crystal; theory; result
Fm-3m GeTe(111) on Immm K2PtS2(001); ML-r2SCAN+rVV10 with HSE06 band edges; valence band offset E_v(GeTe) − E_v(K₂PtS₂) 0.5 eV
I23 Bi12SiO20(100) on Ia-3 Sc2O3(100); ML-r2SCAN+rVV10 with HSE06 band edges; valence band offset E_v(Bi₁₂SiO₂₀) − E_v(Sc₂O₃) 0.7 eV